These calculated values have been blurred a little, so none is exact.

The ΦBp obtained with approximate r2SCAN+rVV10 with HSE06 band edges for GaAs(100) covered by Ir4Si5(001) (remark: this method failed a lab check: a barrier's change between two metals on one substrate) is about 0.3 eV.
Checked the approximate r2SCAN+rVV10 W_sep for Ge(100) on an AuBr(001) substrate and got about 0.35 J/m2.
This section concerns Mg on C's site next to interstitial C in C (Fd-3m) (remark: Mg_C–C_i(+2) has rearranged away from the named sites; Mg_C–C_i(+1) has rearranged away from the named sites), whose (+1/+2) CTL above the VBM in approximate HSE06 is about 2.2 eV.
Property: Em in the (0 0 1) plane; system: Co_i migration in rhombohedral lithium tantalate (R3c, q=+1, unpaired electrons: 2); approximate HSE06 value: about 1.07 eV.
Density functional theory with approximate HSE06 puts the segregation energy E_seg from the GaAs interior for Te in place of As at the interface of Al0.25Ga0.75As on GaAs(001) (1.56×10¹⁴ per cm²) at about -0.03 eV.
